Machine-learning estimates, not calculations

{"formula": "wurtzite-structured ZnO(112̄0)–Al(001) interface", "xc": "ML-estimated r2SCAN+rVV10", "remark": "this method failed a lab check: a work of adhesion's change between two substrates", "work of separation [J/m²]": 1.9}
{"formula": "orthorhombic FeSe₂(101) with a cubic CaSe(100) overlayer", "xc": "ML-estimated r2SCAN+rVV10", "work of separation [J/m²]": 0.7}
{"formula": "cubic SrZrO₃(100) with a cubic ZnSe(100) overlayer", "xc": "ML-estimated r2SCAN+rVV10", "work of separation [J/m²]": 1.2}
{"formula": "orthorhombic FeAl₃Si₂(001) with a face-centered cubic Pb(111) overlayer", "xc": "ML-estimated r2SCAN+rVV10", "work of separation [J/m²]": 1.7}
{"formula": "trigonal HfTe₂(0001) with a cubic V₃Ge(100) overlayer", "xc": "ML-estimated r2SCAN+rVV10", "work of separation [J/m²]": 1.4}
{"formula": "cubic LaTe(100) with a cubic VH₂(111) overlayer", "xc": "ML-estimated r2SCAN+rVV10", "work of separation [J/m²]": 1.1}
{"formula": "monoclinic ZrSe₃(001) with a tetragonal Bi₂OS₂(001) overlayer", "xc": "ML-estimated r2SCAN+rVV10", "work of separation [J/m²]": 0.3}
{"formula": "hexagonal Cd(0001) with a cubic SrPd₂(111) overlayer", "xc": "ML-estimated r2SCAN+rVV10", "work of separation [J/m²]": 1.7}
{"formula": "P4/nmm CuMnAs(001) on P-3m1 PtSe2(0001)", "xc": "ML-estimated r2SCAN+rVV10", "work of separation [J/m²]": 1.4}
{"formula": "tetragonal CdZnTe₂(100) [zincblende (110)] with an orthorhombic TiSi(001) overlayer", "xc": "ML-estimated r2SCAN+rVV10", "remark": "this method failed a lab check: work of separation", "work of separation [J/m²]": 1.3}
{"formula": "tetragonal Pb₂ZrTiO₆(100) [perovskite (110)] with a face-centered cubic Pd(100) overlayer", "xc": "ML-estimated r2SCAN+rVV10", "remark": "this method failed a lab check: work of separation", "work of separation [J/m²]": 1.7}
{"formula": "rutile-type RuO₂(100) with a tetragonal TaMoN(001) overlayer", "xc": "ML-estimated r2SCAN+rVV10", "work of separation [J/m²]": 2.8}
{"formula": "rhombohedral Th₃N₄(0001) with an orthorhombic AuSn₄(001) overlayer", "xc": "ML-estimated r2SCAN+rVV10", "remark": "this method failed a lab check: work of separation", "work of separation [J/m²]": 1}
{"formula": "tetragonal GeO₂(110) with a hexagonal Pm(0001) overlayer", "xc": "ML-estimated r2SCAN+rVV10", "remark": "this method failed a lab check: work of separation", "work of separation [J/m²]": 2.7}
{"formula": "Ti-terminated aluminium diboride-structured TiB₂(0001)–Pb(001) interface", "xc": "ML-estimated r2SCAN+rVV10", "remark": "this method has passed no lab check, and failed one on pairs that react", "work of separation [J/m²]": 2.7}
{"formula": "Pm-3m LaPb3(111) on I41/amd LuVO4(100)", "xc": "ML-estimated r2SCAN+rVV10", "remark": "this method failed a lab check: work of separation", "work of separation [J/m²]": 0.9}
{"formula": "orthorhombic ZrSi(010) with a tetragonal Nb₅Te₄(110) overlayer", "xc": "ML-estimated r2SCAN+rVV10", "work of separation [J/m²]": 1.2}
{"formula": "cubic Ir(100) with a hexagonal Ru(101̄1) overlayer", "xc": "ML-estimated r2SCAN+rVV10", "work of separation [J/m²]": 5.9}
{"formula": "CrB-type TaB(001) with a hexagonal Nb₃S₄(112̄0) overlayer", "xc": "ML-estimated r2SCAN+rVV10", "work of separation [J/m²]": 2.8}
{"formula": "orthorhombic YFeO₃(100) with an antifluorite Na₂Te(110) overlayer", "xc": "ML-estimated r2SCAN+rVV10", "work of separation [J/m²]": 1.2}
{"formula": "rhombohedral Bi₂Se₃(0001) with a rhombohedral ZnGeO₃(0001) overlayer", "xc": "ML-estimated r2SCAN+rVV10", "work of separation [J/m²]": 0.4}
{"formula": "In₂O₃(0001) (corundum type)–Cu(001) interface", "xc": "ML-estimated r2SCAN+rVV10", "remark": "this method failed a lab check: a work of adhesion's change between two substrates", "work of separation [J/m²]": 1.4}
{"formula": "lithiophosphate-structured Li₃PO₄(110)–Y(0001) interface", "xc": "ML-estimated r2SCAN+rVV10", "remark": "this method failed a lab check: a work of adhesion's change between two substrates", "work of separation [J/m²]": 0.8}
{"formula": "P63/mmc Nb2AlC(0001) on I-42d CuAlTe2(103)", "xc": "ML-estimated r2SCAN+rVV10", "remark": "this method failed a lab check: work of separation", "work of separation [J/m²]": 2.8}
{"formula": "cubic BaZrO₃(100) with a rhombohedral KDyS₂(101̄4) overlayer", "xc": "ML-estimated r2SCAN+rVV10", "work of separation [J/m²]": 1.4}
{"formula": "MnP-structured NiGe(210)–Hf(0001) interface", "xc": "ML-estimated r2SCAN+rVV10", "remark": "this method has passed no lab check, and failed one on pairs that react", "work of separation [J/m²]": 3.4}
{"formula": "F-43m NiMnSb(100) on P21/m HfSe3(001)", "xc": "ML-estimated r2SCAN+rVV10", "remark": "this method failed a lab check: work of separation", "work of separation [J/m²]": 1.4}
{"formula": "tetragonal Sn(100) with a rhombohedral PdCoO₂(0001) overlayer", "xc": "ML-estimated r2SCAN+rVV10", "work of separation [J/m²]": 3.8}
{"formula": "Fm-3m TiN(100) on Pbcn Mo2C(101)", "xc": "ML-estimated r2SCAN+rVV10", "work of separation [J/m²]": 3.3}
{"formula": "B1 ThSe(100) with a hexagonal NiSb(101̄1) overlayer", "xc": "ML-estimated r2SCAN+rVV10", "work of separation [J/m²]": 2}
{"formula": "orthorhombic CaTi₂O₄(010) with a rhombohedral Bi(011̄2) overlayer", "xc": "ML-estimated r2SCAN+rVV10", "work of separation [J/m²]": 1.4}
{"formula": "tetragonal TiSb₂(112) with a MAX-phase Zr₂InN(0001) overlayer", "xc": "ML-estimated r2SCAN+rVV10", "work of separation [J/m²]": 3.4}